Estimates, from a fitted model

Columns: ML-estimated Debye temperature [kelvins]; ML-estimated highest optical phonon frequency [wavenumbers]; ML-estimated thermal conductivity [W/(m K)]; ML-estimated fusion temperature [K]; ML-estimated incompressibility [GPa]
YbCd2Br2 is 164 151 1.19 997 30.5
Cr0.121Ni1.089Te2 is 219 241 12.1 1110 56
RbCuF3 is 303 485 2.03 1055 48.5
In0.85Fe0.15Sb is 197 180 3.85 747 49.5
Pd0.9525Ni0.0475 is 280 227 68 1682 194
Bi2CeOs2 is 176 231 2.56 1556 98
AlCeFe (C2/m) is 252 330 4.08 1213 73
BaFe2N2 is 384 615 4.79 1632 99
Ge4Zr5 (P63/mcm) is 383 304 10.4 2316 132
GeK2P2 is 237 415 2.15 977 23.0
Lu0.83Y0.17MnSi is 350 353 3.13 1759 109
Lu0.4Sc0.6MnSi is 408 372 3.92 1734 113
Cu2GaMn is 300 220 47.5 1181 108
BaRu2Sb2 is 236 256 14.1 1653 65
Ba3.5Ca1.5In4Bi5 is 142 175 4.85 1064 32.6
Zr2Ni0.59Fe0.41 is 229 212 7.0 1289 103
IrLaSb is 226 187 4.00 1897 115
CeNi2P2 is 376 376 9.8 1772 110
TaSnO2 is 294 631 32.6 1659 133
Ba0.7Sr0.3Pb3 is 129 126 10.5 993 34.3
C2Co2Eu is 362 817 10.9 1548 112
IrMn3P is 383 426 7.8 1544 151
B3Ce2Rh is 346 702 5.1 1843 133
Br13Re2Ta is 119 301 0.85 617 12.4